Surrogate-model predictions

{"compound": "monoclinic HfO2", "space_group": "P21/c", "system": "Li on Hf's site next to Lu on Hf's site", "method": "estimated hybrid DFT (HSE06)", "remark": "shallow levels aren't counted", "E(2+/+) - E_VBM [eV]": 0.18}
{"compound": "2H-MoS2", "system": "Cl-F pair (Cl_S–F_S)", "method": "estimated hybrid DFT (HSE06)", "binding energy for Cl_S^× + F_S′ → (Cl_S–F_S)′ (positive = bound) [eV]": 0.47}
{"compound": "zinc blende SiGe", "space_group": "F-43m", "system": "Ag-N pair (Ag_Si–N_Si), ordered mixed crystal", "method": "ML-estimated hybrid DFT (HSE06)", "binding energy for E_F at the VBM (positive = bound) [eV]": 0.59}
{"compound": "cubic Y2O3", "space_group": "Ia-3", "system": "Mg on Y's site next to interstitial Cl", "method": "estimated hybrid DFT (HSE06)", "binding energy for Mg_Y′ + Cl_i^× → (Mg_Y–Cl_i)′ (positive = bound) [eV]": 0.58}
{"compound": "HfSiO4", "space_group": "I41/amd", "system": "interstitial Sc (Sc_i) diffusion, zircon-type, q=+3", "method": "ML-hybrid DFT (HSE06)", "migration barrier [eV]": 0.83}
{"compound": "GaP", "system": "Mg-Cl pair (Mg_Ga–Cl_i)", "method": "estimated hybrid DFT (HSE06)", "binding energy for E_F at midgap (positive = bound) [eV]": 0.85}
{"compound": "Si", "space_group": "Fd-3m", "system": "Ti migration by the interstitial mechanism, diamond-cubic, charge -1", "method": "ML-estimated hybrid DFT (HSE06)", "migration barrier [eV]": 1.69}
{"compound": "2H-WS2", "system": "Li-Mn pair (Li_W–Mn_i)", "method": "ML-estimated hybrid DFT (HSE06)", "binding energy for E_F at the CBM (positive = bound) [eV]": 2.22}
{"compound": "baddeleyite (ZrO2)", "system": "Ta-Te pair (Ta_Zr–Te_O)", "method": "estimated hybrid DFT (HSE06)", "remark": "shallow levels aren't counted", "E(3+/+) - E_VBM [eV]": 1.68}
{"compound": "InGaZnO4", "space_group": "P2/m", "system": "Nb on Zn's site next to Re on In's site, an ordered alloy", "method": "surrogate hybrid DFT (HSE06)", "remark": "shallow levels aren't counted", "E(2+/+) - E_VBM [eV]": 2.64}
{"compound": "LaAlO3", "space_group": "R-3c", "system": "interstitial Co (Co_i) diffusion, rhombohedral, q=0", "method": "ML-DFT (r2SCAN)", "migration barrier [eV]": 1.51}
{"compound": "Ge", "system": "Pd-Li pair (Pd_Ge–Li_i)", "method": "surrogate hybrid DFT (HSE06)", "binding energy for neutral defects (positive = bound) [eV]": 0.88}
{"compound": "AlN", "system": "interstitial As (As_i) diffusion, q=+1", "method": "estimated DFT (r2SCAN)", "migration barrier [eV]": 1.33}
{"compound": "ZnTe", "space_group": "F-43m", "system": "Sb migration by the interstitial mechanism, zinc-blende, charge +1", "method": "ML-predicted DFT (r2SCAN)", "migration barrier [eV]": 0.54}
{"compound": "zircon (ZrSiO4)", "system": "Br-P pair (Br_O–P_Si)", "method": "estimated hybrid DFT (HSE06)", "binding energy for Br_O^• + P_Si^• → (Br_O–P_Si)^•• (positive = bound) [eV]": -0.34}
{"compound": "C", "space_group": "Fd-3m", "system": "Mo migration by the vacancy mechanism, diamond-cubic, on C's site, paired with a vacancy of C, charge +2", "method": "surrogate DFT (r2SCAN)", "migration barrier [eV]": 8.77}
{"compound": "h-BN", "space_group": "P63/mmc", "system": "Li-vacancy pair (Li_B–V_B)", "method": "estimated hybrid DFT (HSE06)", "binding energy for E_F at midgap (positive = bound) [eV]": 2.17}
{"compound": "beta-Ga2O3", "space_group": "C2/m", "system": "N-Sn pair (N_O–Sn_Ga)", "method": "ML-predicted hybrid DFT (HSE06)", "remark": "shallow levels aren't counted", "E(+/0) - E_VBM [eV]": 1.69}
{"compound": "α-Al2O3", "system": "Ge-Li pair (Ge_Al–Li_Al)", "method": "ML-estimated hybrid DFT (HSE06)", "remark": "shallow levels aren't counted", "E(0/−) - E_VBM [eV]": 1.07}
{"compound": "Si2N2O", "space_group": "Cmc21", "system": "Ga on N's site next to Sb on Si's site", "method": "ML-predicted hybrid DFT (HSE06)", "binding energy for Ga_N^× + Sb_Si′ → (Ga_N–Sb_Si)′ (positive = bound) [eV]": 2.25}
{"compound": "MgO", "space_group": "Fm-3m", "system": "As on O's site next to interstitial C", "method": "ML-estimated hybrid DFT (HSE06)", "remark": "shallow levels aren't counted", "E(3+/2+) - E_VBM [eV]": 2.05}
{"compound": "cubic ZnS", "system": "Sc-Sc pair (Sc_Zn–Sc_Zn)", "method": "ML-predicted hybrid DFT (HSE06)", "binding energy for Sc_Zn^• + Sc_Zn^• → (Sc_Zn–Sc_Zn)^•• (positive = bound) [eV]": -0.3}
{"compound": "anatase TiO2", "system": "F-Fe pair (F_i–Fe_i)", "method": "surrogate hybrid DFT (HSE06)", "remark": "shallow levels aren't counted", "E(4+/3+) - E_VBM [eV]": 0.46}
{"compound": "4H-SiC", "system": "Sc-N pair (Sc_Si–N_i)", "method": "ML-predicted hybrid DFT (HSE06)", "remark": "shallow levels aren't counted", "E(+/0) - E_VBM [eV]": 0.62}